Rough figures, taken from calculations and perturbed at random

* C in Fd-3m, Al_C-Be_C complex: approximate HSE06 binding energy (positive if they attract) (Al_C(-1) + Be_C(0) → Al_C–Be_C(-1)) 4.93 eV
* alpha-quartz SiO2, substitutional F on the O site directly beside the Sn_Si substitutional defect: approximate HSE06 defect-pair binding energy for F_O(+1) + Sn_Si(0) → F_O–Sn_Si(+1) 0.83 eV
* 4H-SiC, Ge on Si's site next to interstitial C: approximate HSE06 pair binding energy (Ge_Si(0) + C_i(-2) → Ge_Si–C_i(-2)) -0.07 eV
* crystalline InGaZnO4, with Ga and Zn ordered in rows, H_i-H_i complex: approximate HSE06 pair binding energy (H_i(+1) + H_i(+1) → H_i–H_i(+2)) -0.19 eV